Estimated by a model fitted to DFT

Compound & Theory & Remark & Result \\
\hline
film of hexagonal Be(10$\bar{1}$0) on fcc Cu(110) & ML-r2SCAN+rVV10 & - & work of separation (WoS) 3.32 J/m² \\
Fm-3m Rh(111) on Pnma YAlO3(110) & ML-r2SCAN+rVV10 & this method failed a lab check: work of separation & work of separation (WoS) 1.36 J/m² \\
P63mc CdSe(11-20) on I41/a CaWO4(112) & ML-r2SCAN+rVV10 & - & work of separation (WoS) 0.6 J/m² \\
film of orthorhombic Y$_{4}$C$_{5}$(010) on orthorhombic Ta$_{5}$B$_{6}$(010) & ML-r2SCAN+rVV10 & - & work of separation (WoS) 3.68 J/m² \\
film of cubic ZrRh$_{3}$(110) on hexagonal Zr(10$\bar{1}$1) & ML-r2SCAN+rVV10 & - & work of separation (WoS) 5.32 J/m² \\
film of trigonal Ta$_{2}$C(0001) on rhombohedral YOF(0001) & ML-r2SCAN+rVV10 & this method failed a lab check: work of separation & work of separation (WoS) 0.69 J/m² \\
film of cubic ZnS(110) on orthorhombic Ag$_{2}$O$_{3}$(110) & ML-r2SCAN+rVV10 & - & work of separation (WoS) 1.57 J/m² \\
Pnma P2O5(100) on Ia-3 Sc2O3(110) & ML-r2SCAN+rVV10 & - & work of separation (WoS) 0.61 J/m² \\
Sc(0001) deposited on TiSi$_{2}$(010) (C54 structure) & ML-r2SCAN+rVV10 & this method has passed no lab check, and failed one on pairs that react & interfacial cleavage energy 3.36 J/m² \\
Pnnm CaCl2(010) on I-42m Zr3GeO8(001) & ML-r2SCAN+rVV10 & - & work of separation (WoS) 0.58 J/m² \\
film of fcc Pt(110) on trigonal Sm$_{2}$O$_{2}$S(01$\bar{1}$1) & ML-r2SCAN+rVV10 & this method failed a lab check: work of separation & work of separation (WoS) 1.86 J/m² \\
film of cubic Yb(110) on orthorhombic Co$_{2}$Si(100) & ML-r2SCAN+rVV10 & - & work of separation (WoS) 3.03 J/m² \\